Rough figures, taken from calculations and perturbed at random.

In approximate r2SCAN, the impurity segregation energy (interface minus bulk Si0.5Ge0.5) associated with Sb in place of Ge or Si at the interface of Si0.5Ge0.5 on Si(110) (0.6×10¹⁴ per cm²) (remark: the alloy is an ordered stand-in) is 0.02 eV.
Our approximate HSE06 estimate of the band offset VBM(In0.5Al0.5As) − VBM(InP) for the interface of In0.5Al0.5As on InP(001) is about 0.20 eV.
According to approximate HSE06 + SOC, the band offset CBM(InAs) − CBM(In0.8125Al0.1875As0.625P0.375) for the In0.8125Al0.1875As0.625P0.375/InAs interface (substrate: InP(001)) equals -0.5 eV.
Going by approximate HSE06, the E_mig within the (0 0 1) plane for Ru migration by the interstitial mechanism in SiC (P63mc, 4H, charge +2) should be about 3.71 eV.
Density functional theory with approximate r2SCAN puts the grain boundary segregation free energy for a solid solution of iodine in tantalum at a temperature of 650 K at -1.12 eV.
We consider vacancy-assisted diffusion of substitutional P on Te sites in zinc-blende ZnTe (F-43m, 1+ charge state), for which the approximate HSE06 highest transition-state energy among solute hops is about 2.39 eV.
[approximate r2SCAN] The diffusion barrier in the (1 0 0) plane (upper limit) for vanadium migration by the interstitial mechanism in Al2O3 (C2/m, θ-phase, charge +3, unpaired electrons: 2) is 1.3 eV.
For a system consisting of InAs0.125Sb0.875/InSb on InSb(110) (remark: a layer has next to no gap), the approximate HSE06 + SOC band offset CBM(InSb) − CBM(InAs0.125Sb0.875) is 0.22 eV.
The approximate r2SCAN prediction for the band offset shift (AlAs − GaAs) of P in place of As at the interface of AlAs on GaAs(001) (0.78×10¹⁴ per cm²) is 0.00 eV.
Property: unrelaxed separation energy per unit area; system: CoSi2(110)/1L PbI2; approximate r2SCAN+rVV10 value: about 0.1 J m⁻².
Density functional theory with approximate r2SCAN puts the energy difference (In site in the 3rd atomic plane of InP minus main interface site) for tin sitting on gallium or indium sites where the In0.5Ga0.5As layer meets the underlying InP(001) (1.43×10¹⁴ per cm²) at 0.11 eV.
Approximate HSE06 (0/−) level's depth below the conduction band minimum for the (F_{O}–F_{O}) defect complex in theta-aluminum(III) oxide (C2/m): 0.65 eV.
